{"formula": "Cs5GeO3(NH)(NH2)", "sg": "P-1", "xc": "ML-r2SCANh", "static k value": 10}
{"formula": "Sr2CdTeO6", "sg": "R-3", "xc": "ML-r2SCANh", "static k value": 15}
{"formula": "Ca3Ge2O7", "sg": "P2_1/c", "xc": "ML-r2SCANh", "static k value": 9}
{"formula": "Y27PN26", "sg": "Fm-3m", "xc": "ML-r2SCANh", "static k value": 81}